{"formula": "Mn2ZnNa2O6", "sg": "C2/m", "xc": "ML-r2SCAN+U", "vibrational free energy (200 K) [meV/atom]": 60.2}
{"formula": "CaNaAs", "sg": "P4/nmm", "xc": "ML-r2SCAN+rVV10", "vibrational free energy (200 K) [meV/atom]": 1.7}
{"formula": "PtMn", "sg": "Pm-3m", "xc": "ML-r²SCAN", "vibrational free energy (200 K) [meV/atom]": 1.7}
{"formula": "BeHgSe2", "sg": "Cm", "xc": "ML-r2SCAN+rVV10", "vibrational free energy (200 K) [meV/atom]": 7.3}
{"formula": "MoInNa2F8", "sg": "Cmmm", "xc": "ML-r2SCAN+U", "vibrational free energy (200 K) [meV/atom]": 31.3}
{"formula": "Ba2MnTi2O7", "sg": "P-421m", "xc": "ML-r2SCAN+U", "vibrational free energy (200 K) [meV/atom]": 44.1}
{"formula": "Sr2InMo2O5F7", "sg": "P21/m", "xc": "ML-r²SCAN", "vibrational free energy (200 K) [meV/atom]": 37.9}
{"formula": "YIn4N5", "sg": "Cmc21", "xc": "ML-r²SCAN", "vibrational free energy (200 K) [meV/atom]": 46.6}
{"formula": "ThHPoI", "sg": "R3m", "xc": "ML-r2SCAN+rVV10", "vibrational free energy (200 K) [meV/atom]": 22.6}
{"formula": "ErLa3O6", "sg": "Cmc2_1", "xc": "ML-r²SCAN", "vibrational free energy (200 K) [meV/atom]": 33.9}
{"formula": "MgSi6Ge6C2", "sg": "P2_1/c", "xc": "ML-r²SCAN", "vibrational free energy (200 K) [meV/atom]": 43.4}
{"formula": "CsBrO3", "sg": "R3m", "xc": "ML-r2SCAN+rVV10", "vibrational free energy (200 K) [meV/atom]": 27.9}
{"formula": "Fe2CaSi2", "sg": "I4/mmm", "xc": "ML-r²SCAN", "vibrational free energy (200 K) [meV/atom]": 31.7}
{"formula": "Rb8CdHgSe4S10", "sg": "Pmn21", "xc": "ML-r2SCAN+rVV10", "vibrational free energy (200 K) [meV/atom]": -10.8}
{"formula": "GeSr2O4", "sg": "Pnma", "xc": "ML-r²SCAN", "vibrational free energy (200 K) [meV/atom]": 44.6}
{"formula": "ScHfNbO6", "sg": "P42nm", "xc": "ML-r²SCAN", "vibrational free energy (200 K) [meV/atom]": 57.5}
{"formula": "NaDy(SO4)2", "sg": "Pnna", "xc": "ML-r²SCAN", "vibrational free energy (200 K) [meV/atom]": 79.1}
{"formula": "YCdInS4", "sg": "Imma", "xc": "ML-r²SCAN", "vibrational free energy (200 K) [meV/atom]": 10.0}
{"formula": "Cu5Ca5P6F2", "sg": "I4/mcm", "xc": "ML-r2SCAN+rVV10", "vibrational free energy (200 K) [meV/atom]": 20.2}
{"formula": "Th2Li2Ba2Se3S3", "sg": "Cm", "xc": "ML-r2SCAN+rVV10", "vibrational free energy (200 K) [meV/atom]": 4.7}
{"formula": "Ga2S3", "sg": "Cc", "xc": "ML-r²SCAN", "vibrational free energy (200 K) [meV/atom]": 24.0}
{"formula": "TlAl2Y3B2O12", "sg": "R3m", "xc": "ML-r²SCAN", "vibrational free energy (200 K) [meV/atom]": 75.8}
{"formula": "PdLaNaO3", "sg": "R3", "xc": "ML-r²SCAN", "vibrational free energy (200 K) [meV/atom]": 34.2}
{"formula": "NbCdLaBaSe6", "sg": "P1", "xc": "ML-r²SCAN", "vibrational free energy (200 K) [meV/atom]": -12.2}